{"compound": "VS2", "space_group": "P-3m1", "system": "sulfur diffusion via vacancies, path: the easiest", "method": "ML-r²SCAN+rVV10 on a learned potential's paths", "E_m [eV]": 0.93}